# Surrogate-model predictions for possibly hypothetical materials (not first-principles results)

Zn3Te2Se (space group Cc), Cu on Te's site, in the growth that favours it most
functional: ML-r2SCAN+rVV10 with HSE06 band edges
remark: further charges may be stable
formation energy with the Fermi level at midgap: 2.3 eV

AgLi2SbTe4 (space group P4/mmm, tetragonal), (211) face
functional: ML-r2SCAN+rVV10
E_surf: 0.4 J m-2

Cs2CrIn2GaRh4 (space group C2/m)
functional: ML-DFT (r2SCAN)
shear modulus: 16 GPa

C13H17ClSe4O3 (space group P-1, triclinic)
functional: ML-r2SCAN+rVV10
average electron effective mass: 4 m0